Compound; Space group; Case; Functional; Ionization potential (IP) [eV]
YAlO3; Pnma; (010) surface; ML-r²SCAN+rVV10; 5.8
Sr(H2VO2)2; C2/c; (100) surface; ML-r2SCAN meta-GGA; 3.9
Li₂BeMgGa₂As₄(103); P4̄m2, #115; -; ML-r²SCAN+rVV10; 4.5
BaLuAgTeS₂(102̄); P2₁/m, #11; -; ML-r²SCAN+rVV10; 4.6